Surrogate-model predictions

4H-silicon carbide, diffusion of C-site N via C vacancies, +1 charge state
functional: ML-predicted r2SCAN
migration barrier: 4.07 eV

baddeleyite-type hafnia, H–As defect pair (H_i–As_O)
functional: surrogate HSE06
remark: shallow levels aren't counted
charge-state transition level (6+/4+) under the CBM: 4.26 eV

α-aluminum oxide, Ca–Be defect pair (Ca_Al–Be_Al)
functional: ML-predicted HSE06
remark: shallow levels aren't counted
charge-state transition level (-/2-) under the CBM: 5.99 eV

monoclinic zirconium dioxide, In–Ga defect pair (In_Zr–Ga_Zr)
functional: ML-predicted HSE06
binding energy for Ga_Zr^{+} + In_Zr^{0} ⇌ (Ga_Zr–In_Zr)^{+} (> 0 is attractive): 1.3 eV